Machine-learning estimates, not calculations

{"formula": "In2O3", "sg": "Ia-3", "case": "Al interstitial in the +1 charge state, bixbyite", "xc": "ML-estimated r2SCAN", "hopping barrier for long-range diffusion [eV]": 1.38}
{"formula": "SiO2", "case": "Se(O) diffusing via V(O), q = 0, α-quartz", "xc": "ML-estimated r2SCAN", "migration barrier [eV]": 4.46}